Estimated by a model fitted to DFT

crystal, symmetry, system, functional, result
wurtzite GaN, P6₃mc, Ge_Ga-W_Ga complex, ML-hybrid DFT (HSE06), binding energy E_b (positive means attraction) for Ge_Ga⁺¹ + W_Ga⁺¹ -> (Ge_Ga–W_Ga)⁺² -0.4 eV
3C-SiC, F-43m, interstitial Li next to interstitial Mn, surrogate hybrid DFT (HSE06), binding energy E_b (positive means attraction) for Liᵢ⁺¹ + Mnᵢ⁰ + e⁻ -> (Liᵢ–Mnᵢ)⁰ 0.45 eV
HfSiO4, I41/amd, Sr on Hf's site next to interstitial Na, surrogate hybrid DFT (HSE06), binding energy E_b (positive means attraction) for Sr_Hf⁻² + Naᵢ⁻¹ -> (Sr_Hf–Naᵢ)⁻³ -0.16 eV
cubic GaAs, -, Fe_Ga-W_Ga complex, ML-hybrid DFT (HSE06), "binding energy E_b (positive means attraction) for p-type limit, E_F = E_v 0.28 eV"
Si₂N₂O, Cmc2₁, F_O-Li_Si complex, ML-estimated hybrid DFT (HSE06), binding energy E_b (positive means attraction) for F_O⁻¹ + Li_Si⁻³ -> (F_O–Li_Si)⁻⁴ -0.88 eV
InGaZnO₄ (indium gallium zinc oxide), P2/m, "Na_Ga-Naᵢ complex, an ordered alloy", ML-hybrid DFT (HSE06), binding energy E_b (positive means attraction) for neutral defects 3 eV
cubic BAs, F-43m, Ag on B's site next to interstitial Fe, ML-hybrid DFT (HSE06), binding energy E_b (positive means attraction) for E_F = E_v + E_g/2 1.58 eV
monoclinic HfO₂, -, Ta_Hf-Kᵢ complex, estimated hybrid DFT (HSE06), binding energy E_b (positive means attraction) for Fermi level at the host's own trapped hole's level -0.09 eV
β-Si₃N₄, -, Lu_Si-Re_Si complex, estimated hybrid DFT (HSE06), binding energy E_b (positive means attraction) for neutral defects 2.88 eV
CuAu-I ordered InGaAs₂, P-4m2, "Mg_In-V_As complex, an ordered alloy", ML-estimated hybrid DFT (HSE06), binding energy E_b (positive means attraction) for Mg_In⁻¹ + V_As⁺¹ -> (Mg_In–V_As)⁰ 0.52 eV
baddeleyite (ZrO₂), -, Se_O-Sr_Zr complex, ML-hybrid DFT (HSE06), binding energy E_b (positive means attraction) for Se_O⁺² + Sr_Zr⁻² -> (Se_O–Sr_Zr)⁰ 1.45 eV
low quartz (SiO₂), -, Al_Si-Sb_Si complex, surrogate hybrid DFT (HSE06), binding energy E_b (positive means attraction) for neutral defects 4.63 eV
zircon (ZrSiO₄), -, Cl_O-Cᵢ complex, ML-predicted hybrid DFT (HSE06), binding energy E_b (positive means attraction) for Cl_O⁺¹ + Cᵢ⁰ -> (Cl_O–Cᵢ)⁺¹ 0.35 eV
diamond-cubic Ge, -, Clᵢ-Niᵢ complex, ML-estimated hybrid DFT (HSE06), "binding energy E_b (positive means attraction) for n-type limit, E_F = E_c 0.28 eV"
cassiterite (SnO2), -, cobalt in an interstitial position next to a rhenium substitutional on tin, ML-hybrid DFT (HSE06), binding energy E_b (positive means attraction) for Re_Sn⁺¹ + Coᵢ⁺¹ -> (Re_Sn–Coᵢ)⁺² -0.22 eV
zinc-blende SiGe, -, "B_Si-Ca_Si complex, an ordered alloy", estimated hybrid DFT (HSE06), binding energy E_b (positive means attraction) for B_Si⁻¹ + Ca_Si⁰ -> (B_Si–Ca_Si)⁻¹ 0.37 eV